Machine-learning estimates, not calculations

{"formula": "B2 YAg(111) grown on cubic Cu₃Au(100)", "xc": "estimated r2SCAN+rVV10", "work of separation per unit area [J/m^2]": 3.15}
{"formula": "fcc platinum(100) grown on CsCl-type NdZn(110)", "xc": "estimated r2SCAN+rVV10", "work of separation per unit area [J/m^2]": 4.49}
{"formula": "tetragonal CuMnAs(001) grown on c-BN(110)", "xc": "estimated r2SCAN+rVV10", "remark": "this method failed a lab check: work of separation", "work of separation per unit area [J/m^2]": 1.51}
{"formula": "P6222 TaGe2(10-10) on F-43m ZnTe(110)", "xc": "estimated r2SCAN+rVV10", "remark": "this method failed a lab check: work of separation", "work of separation per unit area [J/m^2]": 1.08}
{"formula": "cementite-type Cr₃C(011) grown on cubic TiIr₃(110)", "xc": "estimated r2SCAN+rVV10", "work of separation per unit area [J/m^2]": 5.71}
{"formula": "hexagonal lanthanum(0001) grown on fcc palladium(100)", "xc": "estimated r2SCAN+rVV10", "work of separation per unit area [J/m^2]": 4.33}
{"formula": "Fm-3m LuS(100) on R-3m BaSiF6(11-20)", "xc": "estimated r2SCAN+rVV10", "remark": "this method failed a lab check: work of separation", "work of separation per unit area [J/m^2]": 0.58}
{"formula": "Al(111) on CoSi2(111) (fluorite structure)", "xc": "estimated r2SCAN+rVV10", "remark": "this method has passed no lab check, and failed one on pairs that react", "interface separation energy [J/m^2]": 2.34}
{"formula": "orthorhombic ruthenium diarsenide (001) grown on tetragonal strontium orthotitanate (110)", "xc": "estimated r2SCAN+rVV10", "work of separation per unit area [J/m^2]": 1}
{"formula": "orthorhombic Ir₂Si(001) grown on trigonal Rb₂PtC₂(101̄0)", "xc": "estimated r2SCAN+rVV10", "remark": "this method failed a lab check: work of separation", "work of separation per unit area [J/m^2]": 0.68}
{"formula": "cubic titanium nitride (100) grown on cubic silicon(110)", "xc": "estimated r2SCAN+rVV10", "remark": "this method failed a lab check: work of separation", "work of separation per unit area [J/m^2]": 1.45}
{"formula": "cubic LaMg(100) grown on tetragonal copper tungsten sulfide (001)", "xc": "estimated r2SCAN+rVV10", "remark": "this method failed a lab check: work of separation", "work of separation per unit area [J/m^2]": 2.02}
{"formula": "orthorhombic platinum silicide (100) grown on cubic aluminum phosphide (110)", "xc": "estimated r2SCAN+rVV10", "remark": "this method failed a lab check: work of separation", "work of separation per unit area [J/m^2]": 1.67}
{"formula": "cubic neodymium monoselenide (100) grown on rhombohedral PdCoO₂(0001)", "xc": "estimated r2SCAN+rVV10", "work of separation per unit area [J/m^2]": 3.83}
{"formula": "Fm-3m Au(111) on P63/mmc ZrNi3(10-11)", "xc": "estimated r2SCAN+rVV10", "work of separation per unit area [J/m^2]": 3.36}
{"formula": "nickel monosilicide (210) covered by thallium(0001)", "xc": "estimated r2SCAN+rVV10", "remark": "this method has passed no lab check, and failed one on pairs that react", "interface separation energy [J/m^2]": 1.5}
{"formula": "CsCl-type HoHg(110) grown on tetragonal InGaAs₂(100) [zincblende (110)]", "xc": "estimated r2SCAN+rVV10", "remark": "this method failed a lab check: work of separation", "work of separation per unit area [J/m^2]": 1.76}
{"formula": "hexagonal zinc sulfide (0001)B grown on trigonal hafnium disulfide (0001)", "xc": "estimated r2SCAN+rVV10", "work of separation per unit area [J/m^2]": 0.18}
{"formula": "tetragonal trinickel phosphide (101) grown on cubic lanthanum tristannide (110)", "xc": "estimated r2SCAN+rVV10", "work of separation per unit area [J/m^2]": 2.18}
{"formula": "2H-AgAlO₂(101̄0) grown on monoclinic magnesium tungstate (110)", "xc": "estimated r2SCAN+rVV10", "work of separation per unit area [J/m^2]": 0.91}
{"formula": "tetragonal strontium orthotitanate (001) grown on half-Heusler YNiSb(100)", "xc": "estimated r2SCAN+rVV10", "work of separation per unit area [J/m^2]": 1.11}
{"formula": "P63/mmc Ho(0001) on Pm-3m VIr3(110)", "xc": "estimated r2SCAN+rVV10", "work of separation per unit area [J/m^2]": 4.96}
{"formula": "Pm-3m LaCd(110) on P63/mmc Ti(0001)", "xc": "estimated r2SCAN+rVV10", "work of separation per unit area [J/m^2]": 2.64}
{"formula": "orthorhombic Y₄C₅(010) grown on orthorhombic dicalcium stannide (100)", "xc": "estimated r2SCAN+rVV10", "remark": "this method failed a lab check: work of separation", "work of separation per unit area [J/m^2]": 1.42}